These calculated values have been blurred a little, so none is exact

| compound | symmetry | system | theory | remark | result |
|---|---|---|---|---|---|
| Si | - | Co_i-C_Si | approximate HSE06 | - | donor level (+/0) above E_v 1.33 eV |
| α-Al2O3 | - | Ca_Al | approximate HSE06 | - | acceptor level (0/-) above E_v 1.62 eV |
| monoclinic HfO2 | - | F_i-N_O | approximate HSE06 | N_O–F_i(+3) can rearrange into a lower defect; the host may rearrange around N_O–F_i(+3); N_O–F_i(+2) can rearrange into a lower defect; the host may rearrange around N_O–F_i(+2); N_O–F_i can rearrange into a lower defect | triple donor level (3+/2+) above E_v 0.73 eV |
| diamond-cubic Ge | Fd-3m | S on Ge's site next to a vacancy of Ge | approximate HSE06 | - | donor level (+/0) above E_v 0.35 eV |
| rhombohedral LaAlO3 | R-3c | Ca on La's site next to Mg on Al's site | approximate HSE06 | the host may rearrange around Ca_La–Mg_Al(+2); the host may rearrange around Ca_La–Mg_Al(+1) | double donor level (2+/+) above E_v -0.05 eV |
| C-type Y2O3 | - | V_Y-N_O | approximate HSE06 | - | donor level (+/0) above E_v 3.1 eV |
| AlN | - | Ge_Al-Ge_Al | approximate HSE06 | the host may rearrange around Ge_Al–Ge_Al(-2) | transition level (0/2-) above E_v 4.96 eV |
| ZnO | - | H_i-Ag_Zn | approximate HSE06 | - | donor level (+/0) above E_v 0.83 eV |
| monoclinic ZrO2 | P21/c | Cl on O's site next to Y on Zr's site | approximate HSE06 | the host may rearrange around Cl_O–Y_Zr(+2) | transition level (2+/0) above E_v 0.7 eV |
| hexagonal BN | - | C_N-Be_B | approximate HSE06 | - | acceptor level (0/-) above E_v 2.67 eV |
| wurtzite BeO | - | V_O-F_O | approximate HSE06 | F_O–v_O(-2) has rearranged away from the named sites | double acceptor level (-/2-) above E_v 8.78 eV |
| α-quartz SiO2 | P3221 | Mg on Si's site next to Mg on Si's site | approximate HSE06 | Mg_Si–Mg_Si(-3) may not be converged; Mg_Si–Mg_Si can rearrange into a lower defect | triple acceptor level (2-/3-) above E_v 4.94 eV |